Estimates from a network trained on simulations for possibly hypothetical materials (not first-principles results):

Calculations on a germanium-for-gallium substitution (Ge_{Ga}) in Sr₂GaSiP [P2₁/m] with ML-r2SCAN+rVV10 with HSE06 band edges (remark: further charges may be stable) yield a (0/1+) thermodynamic transition level above the valence band edge of 0.36 eV.